Surrogate-model predictions

{"formula": "hexagonal ZrB2(0001) on a trigonal HfS2(0001) substrate", "xc": "estimated r2SCAN+rVV10", "remark": "this method failed a lab check: work of separation", "work of separation (WoS) [J/m^2]": 2.2}
{"formula": "cubic Na3OCl(100) on a rhombohedral Bi2Te3(0001) substrate", "xc": "estimated r2SCAN+rVV10", "work of separation (WoS) [J/m^2]": 0.4}
{"formula": "W(110) (Im-3m) on a rhombohedral Fe2O3(10-11) substrate", "xc": "estimated r2SCAN+rVV10", "remark": "this method failed a lab check: work of separation", "work of separation (WoS) [J/m^2]": 2.8}
{"formula": "VB(111) with a Rh(001) overlayer", "xc": "estimated r2SCAN+rVV10", "remark": "this method has passed no lab check, and failed one on pairs that react", "interfacial cleavage energy [J/m^2]": 5.9}